Estimated by a model fitted to DFT

Crystal	Space group	Case	Theory	Pairing energy (neutral defects, energy released on pairing) [eV]
diamond cubic Si	Fd-3m	Ag on Si's site next to interstitial Cr	ML-predicted HSE06	1.76